Surrogate-model predictions

Compound  System  Method  Result
monoclinic HfO2  Al_Hf-N_i pair  ML-estimated HSE06  defect-pair binding energy for Al_Hf(-1) + N_i(+3) → Al_Hf–N_i(+2) 2.76 eV
4H-SiC  Si interstitial beside Ag on the Si site  estimated HSE06  binding energy (positive if they attract) (Ag_Si(-2) + Si_i(+1) → Ag_Si–Si_i(-1)) 3.59 eV